Formula & Space group & Case & Functional & Remark & (0/1-) defect level below the bottom of the conduction band [eV] \\
\hline
Rb4ThMo4O16 & C2/c & Nb on Th's site & ML-DFT-HSE06 & further charges may be stable & 0.79 \\
rhombohedral TlCd(NO2)3 & R3 & H interstitial defect (H_i) & ML-r2SCAN with HSE06 band edges & further charges may be stable & 1.28 \\
Cs5Zr2S4Cl9 & Immm & S vacancy & ML-r2SCAN+rVV10 with HSE06 band edges & further charges may be stable & 0.68 \\
monoclinic Cu2CdSiGeS3 & Cm & Fe dopant on a Cd site (Fe_Cd) & ML-DFT-HSE06 & further charges may be stable & 0.27 \\
cubic titanium orthosilicate (TiSiO4) & F-43m & H interstitial defect (H_i) & ML-DFT-HSE06 & further charges may be stable & 1.06 \\
orthorhombic RbAgSe4 & P212121 & H dopant on a Se site (H_Se) & ML-r2SCAN+rVV10 with HSE06 band edges & further charges may be stable & 0.98 \\
MgSc2S4 & Fd-3m & Rh on Mg's site & ML-r2SCAN with HSE06 band edges & further charges may be stable & 0.58 \\
rhombohedral boron monosulfide (BS) & R-3m & Cl dopant on a S site (Cl_S) & ML-r2SCAN+rVV10 with HSE06 band edges & further charges may be stable & 0.42 \\